ML-G0W0 with spin-orbit coupling predicts that Ac$_3$BSe$_6$ (space group Cmc2$_1$) has an estimated band gap of 2.90 eV.

ML-r²SCAN+rVV10 gives Rb$_2$TeBr$_4$F$_2$ (space group Cmc2$_1$) an estimated band gap of 2.66 eV.

ML-r2SCAN predicts that Ti3CoPt2 (space group P4/mmm) has a plasma frequency of 4.05 eV.

ML-r2SCAN predicts that SrAgIn5 (space group P4/mmm) has a shear modulus of 17.7 GPa.

ML-r²SCAN with HSE06 band edges gives an O vacancy in La$_{13}$Gd$_3$O$_{24}$ (space group P1) (in the growth regime where the defect forms most readily) (remark: further charges may be stable) a formation energy with Fermi level in mid gap of -1.56 eV.

ML-r²SCAN+rVV10 gives Bi$_4$CdS$_7$ (space group P-3m1) an electron effective mass of 0.30 electron masses.

ML-r²SCAN+rVV10 predicts that amorphous boron silicon oxynitride (Si/(B+Si) = 0.49, N/(N+O) = 0.47) (remark: a learned potential made the glass) has a Young's modulus of 100 GPa.

ML-HSE06+SOC gives Al0.3125Ga0.6875N/InN on GaN(10−10) (remark: this method failed a lab check) an electron barrier from the first layer into the second of -1.53 eV.

ML-r²SCAN+rVV10 predicts that the Na$_2$BiScS$_4$(20-1) surface (space group P2/m) has a surface energy of 0.55 J/m².

ML-r²SCAN+rVV10 predicts that YB$_6$(110) on a Hf$_3$Ge(100) substrate (remark: this method failed a lab check) has a work of separation of 4.30 J/m².

ML-r2SCAN gives ZrCuRu$_3$ (space group Pnma) an estimated band gap of 0.00 eV.

ML-r²SCAN+rVV10 with HSE06 band edges gives Mg_{Si} in Co2MgSiTe4 (space group I-42m, #121) (remark: further charges may be stable) a transition level above valence band (0/-1) of 0.28 eV.

an ML model of a learned potential gives amorphous Ga$_{0.04}$Si$_{0.08}$Te$_{0.24}$Se$_{0.64}$ a density of 4.41 g/cm³.

ML-r²SCAN+rVV10 with HSE06 band edges predicts that Immm V3B4(001) on Fddd Sc2Te3(001) (remark: this method failed a lab check) has an electron barrier of 0.14 eV.

ML-r²SCAN with HSE06 band edges gives V$_3$Pt in contact with Ge(100) (remark: this method failed a lab check) an electron barrier of 0.58 eV.

ML-r²SCAN+rVV10 with HSE06 band edges gives a Cd(0001)/LiCl(110) stack an electron barrier of 3.74 eV.

ML-r2SCAN predicts that the Sc$_4$IrCu$_2$Bi(10-11) surface (space group R-3m) has a surface energy of 1.21 J/m².

ML-RPBE predicts that the (100) surface of MgCr3N (space group Pm-3m) has an adsorption energy of OH by RPBE of -1.24 eV.

ML-r2SCAN gives the Cs$_2$LiPO$_4$(100) surface (space group Cmc2$_1$) (from the bulk band edges) an ionization energy of 4.42 eV.

ML-r2SCAN gives In7GaAs3P5 (space group P-1) a static dielectric constant of 14.0.

ML-r²SCAN+U, with HSE06's ε∞ gives BaGdZn$_3$CdO$_6$ (space group C2) a static dielectric constant of 16.5.

ML-HSE06 gives a Tl antisite on the K site in K$_2$Tl$_2$P$_2$S$_6$ (space group C2/m) (remark: further charges may be stable) a transition level above valence band (0/-1) of 2.58 eV.

ML-HSE06 predicts that a F dopant on an O site in Hf$_3$SiO$_8$ (space group I-42m) (remark: further charges may be stable) has a transition level above valence band (+1/0) of 5.63 eV.

ML-r2SCAN predicts that Ca4Al6IrW3 (space group P-3m1) has a formation energy of -0.24 eV per atom.